# Estimates from a network trained on simulations for real and hypothetical materials (not simulated directly)

Calculations on MnB2O4 [#15] with ML-r2SCAN+U yield an energy separation to the next valence band of the same spin of 0.057 eV. With ML-r2SCAN+U, we obtain for CePbNaCl6 [#163] an energy separation to the next valence band of the same spin of 0.000 eV. Calculations on OsKNaCl6 [#163] with ML-r2SCAN+rVV10 yield an energy separation to the next valence band of the same spin of 0.005 eV. With ML-DFT (r2SCAN), we obtain for LaMn2AgS4 [#121] an energy separation to the next valence band of the same spin of 0.059 eV. With ML-DFT (r2SCAN), we obtain for Ca2RuO8H8 [#4] an energy separation to the next valence band of the same spin of 0.043 eV. With ML-r2SCAN+rVV10, we obtain for UCa2Rb3Te6 [#12] an energy separation to the next valence band of the same spin of 0.006 eV. With ML-r2SCAN+U, we obtain for W2Cr15LaO30 [#148] an energy separation to the next valence band of the same spin of 0.012 eV. Calculations on Fe2MnBa5Si2O13 [#15] with ML-r2SCAN+U yield an energy separation to the next valence band of the same spin of 0.007 eV.